Q: What does ML-r²SCAN give for Ba$_2$SiF$_8$ (C2/m)?
A: The hole effective mass m$_h$* is 7.9 mₑ.

Task: estimate the ML-r²SCAN result for RbSnF3 (P-1).
Answer: hole effective mass m$_h$* 2.10 mₑ

Q: What does ML-r2SCAN+rVV10 give for TlCaAsCl6 (I-4m2)?
A: The hole effective mass m$_h$* is 0.77 mₑ.

Task: estimate the ML-r²SCAN result for BaHfMg$_2$Ge$_3$O$_{11}$ (I$\bar{4}$m2).
Answer: hole effective mass m$_h$* 4.6 mₑ

Task: estimate the ML-r²SCAN result for TlZnAlF$_6$ (P1).
Answer: hole effective mass m$_h$* 4.1 mₑ

Task: estimate the ML-r2SCAN+rVV10 result for KCl$_5$ (Cm).
Answer: hole effective mass m$_h$* 2.57 mₑ

Q: What does ML-r2SCAN+U+rVV10 give for MoSe$_2$Br$_3$ (P2$_1$/c)?
A: The hole effective mass m$_h$* is 4.0 mₑ.

Q: What does ML-r2SCAN+rVV10 give for Cs$_2$PdHf$_2$S$_4$ (Pa$\bar{3}$)?
A: The hole effective mass m$_h$* is 1.04 mₑ.